Formula; Space group; Case; Theory; Remark; Result
Th2PN2H; Cmcm; -; an ML model of an optimally tuned hybrid; -; predicted bandgap 1.6 eV
La2N5NbSn; No. 82; -; ML-HSE06; -; predicted bandgap 2.7 eV
ClHIPr; No. 160; -; ML-HSE06; 4f levels left out; predicted bandgap 4.3 eV
As8Ga8Hg2RbS4Sc; No. 2; for T = 300 K; ML-r2SCAN; -; lattice thermal conductivity without isotope scattering 1.7 W/m·K
Rh4Sr3; No. 10; -; ML-r2SCAN; -; ωp 2.4 eV
amorphous Mg0.7Al0.3O1.15 on Si; -; -; ML-r2SCAN with hybrid band edges; "a learned potential made the glass; this method failed a lab check"; conduction-band offset ΔEc (barrier for electrons) 1.5 eV
interface of InxGa1−xAs (x = 0.25) with HgxZn1−xSe (x = 0.3125) (substrate: InP(110)); -; -; ML-HSE06 + SOC; this method failed a lab check; conduction band step from In0.25Ga0.75As to Hg0.3125Zn0.6875Se 0.0 eV
a-Se-As-Ge (26 at.% As and 2 at.% Ge, balance Se); -; -; ML-r2SCAN with HSE06's shift; "a learned potential made the glass; this method failed a lab check"; predicted Tauc-plot optical bandgap 1.5 eV
AgCl5Pt; No. 15; -; ML-r2SCAN+rVV10; -; electron band mass 1.1 mₑ
C11H14OSe; P-1; -; ML-r2SCAN+rVV10; -; electron band mass 4 mₑ
Al5CrRu6 (1 0 0); No. 65; -; ML-RPBE; -; RPBE Ead(CO) -2.0 eV
CuGaHg2S4; No. 82; sulfur-site tellurium; ML-HSE06; further charges may be stable; trap level Et − Ev (−/0) 1.4 eV
amorphous W82Si10Zr8 oxide; -; -; ML-r2SCAN+rVV10; a learned potential made the glass; ΔEf -2.4 eV per atom
Ba3S5Si; No. 140; -; ML-r2SCAN+rVV10; -; electron band mass 1.0 mₑ
Ti2MoGa; Fmm2; -; ML-r2SCAN; -; bulk modulus K 155 GPa
F7HfLu3Sb2; No. 98; -; ML-r2SCAN; -; high-frequency dielectric constant ε∞ 7.5